formula  symmetry  theory  VB spin splitting [meV]
C7H11ClN2OS  C2  ML-r2SCAN+SOC  0.06
CsRbTl2Br4  P2/m  ML-r2SCAN+SOC  0.00
KLiTlAsBr6  P1  ML-r2SCAN+SOC  19.52
rhombohedral Sr2O3  R-3c  ML-r2SCAN+SOC  0.00
monoclinic Ta3Cu15Re2O20  P2  ML-r2SCAN+SOC  3.37
orthorhombic RbBiHgTe3  Cmcm  ML-r2SCAN+SOC  0.00
orthorhombic NbH4HgCl3  Pnma  ML-r2SCAN+SOC  0.00
triclinic C16H14O5  P-1  ML-r2SCAN+SOC  0.00
tetragonal Rb2Ba2BiAs  P4mm  ML-r2SCAN+SOC  0.04
monoclinic C8H12Cl2O4S2Zn  P2_1  ML-r2SCAN+SOC  0.11
triclinic IrTa3Sb12O32  P1  ML-r2SCAN+SOC  9.05
rhombohedral NaPuSeS  R3m  ML-r2SCAN+SOC  9.95
BaZn2N2  I4/mcm  ML-r2SCAN+SOC  0.00
Sr3CrO6  P21  ML-r2SCAN+SOC  0.01
triclinic CsK4NaIn2NHS5  P1  ML-r2SCAN+SOC  0.10
orthorhombic Ca4S3Se  Cmmm  ML-r2SCAN+SOC  0.00
C15H10BF2NO  P-1  ML-r2SCAN+SOC  0.00
monoclinic SrCaSc2O5  P2_1/c  ML-r2SCAN+SOC  0.00
orthorhombic SnSeO4  Fmmm  ML-r2SCAN+SOC  0.00
hexagonal CsK4CuAs2  P6_3/mmc  ML-r2SCAN+SOC  0.00
monoclinic Li6PbZnF12  C2/c  ML-r2SCAN+SOC  0.00
monoclinic RbSiHS3  C2/m  ML-r2SCAN+SOC  0.00
orthorhombic GeS  Pbcm  ML-r2SCAN+SOC  0.00
monoclinic C10H12Cl2O4  P2_1/c  ML-r2SCAN+SOC  0.00